Machine-learning estimates, not calculations

crystal & symmetry & case & functional & remark & result \\
\hline
gallium nitride (GaN) & - & Ca–C complex ($\mathrm{Ca_{Ga}}$–$\mathrm{C_{Ga}}$) & surrogate HSE & - & binding energy (positive if they attract) (C_Ga(+1) + Ca_Ga(-1) → C_Ga–Ca_Ga(0)) 1.17 eV \\
ZrO2 & P42/nmc & Fe migration by the interstitial mechanism, tetragonal, charge 0 & ML-predicted r²SCAN & - & migration barrier 1.43 eV \\
sinoite (disilicon dinitride oxide) & - & O–Mg complex ($\mathrm{O_{N}}$–$\mathrm{Mg_{Si}}$) & estimated HSE & shallow levels aren't counted & transition level above valence band (0/-1) 1.13 eV \\
hexagonal La2O3 & P-3m1 & B on La's site next to Ba on La's site & surrogate HSE & shallow levels aren't counted & transition level above valence band (0/-1) 1.05 eV \\
anatase TiO2 & I41/amd & Sc on Ti's site next to W on Ti's site & ML-predicted HSE & - & binding energy (positive if they attract) (Sc_Ti(0) + W_Ti(+2) → Sc_Ti–W_Ti(+2)) 0.08 eV \\
2H-tungsten diselenide & P6$_{3}$/mmc, no. 194 & Ta–Cu complex ($\mathrm{Ta_{W}}$–$\mathrm{Cu_{W}}$) & estimated HSE & - & binding energy (positive if they attract) (Cu_W(-1) + Ta_W(-1) → Cu_W–Ta_W(-2)) -0.22 eV \\
monoclinic hafnium oxide & - & Fe–K complex ($\mathrm{Fe_{i}}$–$\mathrm{K_{Hf}}$) & ML-estimated HSE & - & binding energy (positive if they attract) (between neutral defects) 6.08 eV \\
α-quartz germanium dioxide & - & migration of the C interstitial, q = -2 & estimated r²SCAN & - & migration barrier 1.79 eV \\
HfZrO4 & Pc & Ge on Hf's site next to La on Hf's site, an ordered alloy & surrogate HSE & shallow levels aren't counted & transition level below conduction band (+2/+1) 5.16 eV \\
4H-silicon carbide & P6$_{3}$mc, no. 186 & Ti–Cl complex ($\mathrm{Ti_{Si}}$–$\mathrm{Cl_{Si}}$) & ML-estimated HSE & shallow levels aren't counted & transition level below conduction band (0/-1) 0.73 eV \\
silicon (Si) & - & Cr–Nb complex ($\mathrm{Cr_{i}}$–$\mathrm{Nb_{Si}}$) & ML-predicted HSE & shallow levels aren't counted & transition level above valence band (+2/+1) 0.25 eV \\
h-BN & P63/mmc & Mg on B's site next to a vacancy of B & surrogate HSE & shallow levels aren't counted & transition level above valence band (-2/-3) 4.8 eV \\
2H-WS2 & P63/mmc & Sn on W's site next to Te on S's site & estimated HSE & shallow levels aren't counted & transition level above valence band (-1/-2) 0.62 eV \\
β-Si3N4 & P63/m & C on Si's site next to Ca on Si's site & ML-predicted HSE & - & binding energy (positive if they attract) (C_Si(0) + Ca_Si(0) → C_Si–Ca_Si(0)) 1.8 eV \\
ceria (CeO$_{2}$) & Fm-3m, no. 225 & C–C complex ($\mathrm{C_{O}}$–$\mathrm{C_{O}}$) & estimated HSE & - & binding energy (positive if they attract) (C_O(+2) + C_O(+2) → C_O–C_O(+4)) 3.34 eV \\
gallium arsenide (GaAs) & - & Zr–Ti complex ($\mathrm{Zr_{Ga}}$–$\mathrm{Ti_{Ga}}$) & ML-estimated HSE & - & binding energy (positive if they attract) (Ti_Ga(0) + Zr_Ga(+1) → Ti_Ga–Zr_Ga(+1)) 0.06 eV \\
beta-gallium oxide & - & Zn–Cd complex ($\mathrm{Zn_{Ga}}$–$\mathrm{Cd_{Ga}}$) & ML-estimated HSE & - & binding energy (positive if they attract) (between neutral defects) 0.47 eV \\
alpha-quartz silica & P3$_{2}$21, no. 154 & Zr–Ga complex ($\mathrm{Zr_{Si}}$–$\mathrm{Ga_{O}}$) & estimated HSE & - & binding energy (positive if they attract) (Fermi level at the valence band's top) 2.69 eV \\
bixbyite In2O3 & Ia-3 & Zn on In's site next to a vacancy of O & surrogate HSE & shallow levels aren't counted & transition level above valence band (+2/+1) 0.22 eV \\
corundum (alumina) & - & vacancy–Sn complex ($\mathrm{V_{Al}}$–$\mathrm{Sn_{Al}}$) & ML-HSE & shallow levels aren't counted & transition level above valence band (0/-1) 1.39 eV \\
hafnium silicate (HfSiO$_{4}$) & I4$_{1}$/amd, no. 141 & In–Cu complex ($\mathrm{In_{Si}}$–$\mathrm{Cu_{Hf}}$) & ML-predicted HSE & - & binding energy (positive if they attract) (Cu_Hf(0) + In_Si(0) → Cu_Hf–In_Si(0)) 1.3 eV \\
aluminum nitride (AlN) & - & C–As complex ($\mathrm{C_{i}}$–$\mathrm{As_{Al}}$) & estimated HSE & shallow levels aren't counted & transition level below conduction band (+4/+3) 4.96 eV \\
wurtzite ZnO & P63mc & Ga on Zn's site next to interstitial C & surrogate HSE & shallow levels aren't counted & transition level above valence band (+3/+2) 0.53 eV \\
ZnSe & F-43m & Au migration by the interstitial mechanism, zinc-blende, charge +1 & surrogate r²SCAN & - & migration barrier 0.45 eV \\
gallium antimonide (GaSb) & - & migration of the W interstitial, q = 0 & estimated r²SCAN & - & migration barrier 0.97 eV \\
carbon (C) & Fd-3m, no. 227 & vanadium at an interstitial site paired with S on a lattice site & surrogate HSE & shallow levels aren't counted & transition level above valence band (+4/+3) 0.36 eV \\
germanium (Ge) & - & migration of the Nb interstitial, q = 0 & ML-estimated HSE & - & migration barrier 1.53 eV \\